Surrogate-model predictions

| Formula | Theory | Remark | Ideal work of separation [J m-2] |
|---|---|---|---|
| Ba2MgWO6(111) on a La2Pd2O5(110) substrate | ML-r²SCAN+rVV10 | - | 2.08 |
| Pd3S(111) on a TmIn3(100) substrate | ML-r²SCAN+rVV10 | - | 3.13 |
| WSe2(0001) on a rhombohedral MoS2(0001) substrate | ML-r²SCAN+rVV10 | - | 0.4 |
| I-42m Zr3GeO8(001) on F-43m BeS(100) | ML-r²SCAN+rVV10 | - | 2 |
| ZrMo2(111) on a MgSe(100) substrate | ML-r²SCAN+rVV10 | this method failed a lab check: work of separation | 1.79 |
| Ir(111) on a Co2AlSi2(11-20) substrate | ML-r²SCAN+rVV10 | - | 4.56 |
| PdCoO2(0001) on an AuSn(0001) substrate | ML-r²SCAN+rVV10 | - | 3.36 |
| Nb(111) on a KTaO3(110) substrate | ML-r²SCAN+rVV10 | this method failed a lab check: work of separation | 2.02 |
| Pb(111)/PbF2(110) | ML-r²SCAN+rVV10 | this method failed a lab check: a work of adhesion's change between two substrates | 0.34 |
| YRh2(111) on a rhombohedral LaAlO3(10-11) substrate | ML-r²SCAN+rVV10 | this method failed a lab check: work of separation | 2.19 |
| TiW(111) [bcc (111)] on a LaSn3(111) substrate | ML-r²SCAN+rVV10 | - | 2.59 |
| Sc(0001)/NaTaO3(120) | ML-r²SCAN+rVV10 | this method failed a lab check: a work of adhesion's change between two substrates | 2.42 |
| Al(001)/LaGaO3(120) | ML-r²SCAN+rVV10 | this method failed a lab check: a work of adhesion's change between two substrates | 1.34 |
| PtSn2(111) on a Sr3As4(010) substrate | ML-r²SCAN+rVV10 | this method failed a lab check: work of separation | 0.88 |
| Sb(0001) on a Si(111) substrate | ML-r²SCAN+rVV10 | this method failed a lab check: work of separation | 1.21 |
| Nb5Si3(100) on a Ta2O5(111) substrate | ML-r²SCAN+rVV10 | this method failed a lab check: work of separation | 2.22 |
| FeP2(010) on a Ca2SiO4(010) substrate | ML-r²SCAN+rVV10 | - | 0.88 |
| TaB2(0001) on an Ar(111) substrate | ML-r²SCAN+rVV10 | this method failed a lab check: work of separation | 0.3 |
| Fd-3m LaPt2(110) on Pm-3m TmTl(100) | ML-r²SCAN+rVV10 | - | 3.25 |
| KZnF3(100) on a MgAl2O4(100) substrate | ML-r²SCAN+rVV10 | - | 2.05 |
| ZnO2H2(010) on a rhombohedral Ga2O3(0001) substrate | ML-r²SCAN+rVV10 | - | 1.62 |
| F-43m ScNiSb(110) on Fm-3m Rb2S(110) | ML-r²SCAN+rVV10 | - | 0.99 |
| Pb(001)/AlF3(10−10) | ML-r²SCAN+rVV10 | this method failed a lab check: a work of adhesion's change between two substrates | 0.22 |
| K2HgO2(001) on a ZnSe(100) substrate | ML-r²SCAN+rVV10 | - | 0.71 |
| MnPd(101) on a Sb2Se3(101) substrate | ML-r²SCAN+rVV10 | this method failed a lab check: work of separation | 1.82 |
| P42/mnm TaO2(100) on P3221 SiO2(10-11) | ML-r²SCAN+rVV10 | this method failed a lab check: work of separation | 2.45 |
| PdHg(101) on a TeO2(100) substrate | ML-r²SCAN+rVV10 | this method failed a lab check: work of separation | 0.63 |
| Ti6O(0001) on a BaSnF6(11-20) substrate | ML-r²SCAN+rVV10 | this method failed a lab check: work of separation | 3.36 |
| In(001) on a triclinic HfZrO4(110) [baddeleyite (110)] substrate | ML-r²SCAN+rVV10 | this method failed a lab check: work of separation | 0.79 |
| P63/mmc ScTe(10-10) on Pnma BaH2(001) | ML-r²SCAN+rVV10 | this method failed a lab check: work of separation | 0.6 |
| AuSn(10-10) on a Ni(100) substrate | ML-r²SCAN+rVV10 | - | 2.73 |
| Ga(010)/MgB-terminated MgB2(10−14) | ML-r²SCAN+rVV10 | this method has passed no lab check, and failed one on pairs that react | 2.05 |